Values estimated by a neural network for possibly hypothetical materials (not calculations).

With ML-r²SCAN, we obtain for the neutral point defect V_{O} in SrCaTiO4 (space group I4mm, tetragonal) (O-rich limit) a defect formation energy of 5.29 eV.
With ML-r²SCAN+rVV10, we obtain for the neutral point defect V_{O} in GdInGe6O11 (space group P6322, hexagonal) (O-rich limit) a defect formation energy of 3.99 eV.
With ML-r²SCAN, we obtain for a neutral Ge vacancy in GeAl4Se8 (space group I-4m2) (Ge-rich) a defect formation energy of 2.05 eV.
Calculations on the neutral point defect V_{As} in ScAs3S6 (space group P21/m, monoclinic) (As-rich limit) with ML-r²SCAN+rVV10 yield a defect formation energy of 1.38 eV.
With ML-r²SCAN, we obtain for the neutral point defect V_{Mo} in MoCr2Si (space group Ama2, orthorhombic) (Mo-rich limit) a defect formation energy of 2.22 eV.
With ML-r²SCAN, we obtain for the neutral point defect V_{Rh} in MgRhBi (space group Pnma, orthorhombic) (Rh-rich limit) a defect formation energy of 0.53 eV.
Calculations on the neutral point defect V_{O} in CaTi15O31 (space group P1, triclinic) (O-rich limit) with ML-r²SCAN yield a defect formation energy of 4.22 eV.
With ML-r²SCAN, we obtain for the neutral point defect V_{N} in Y8C3N (space group R-3m, rhombohedral) (N-rich limit) a defect formation energy of 4.18 eV.